ML-r²SCAN gives Nb0.88Si0.12OxNy glass (N/(N+O) = 0.5) (remark: a learned potential made the glass) an ε(0) of 28.